- triclinic Cr₂Fe₂O₉ (space group P1̄): ML-r²SCAN+U electron effective mass m* 14 m_0
- ErSb(100) [Fm3̄m] contact to BAs(110) [F4̄3m]: ML-r²SCAN+rVV10 with HSE06 band edges (remark: this method failed a lab check; 4f levels left out) electron barrier height 1.3 eV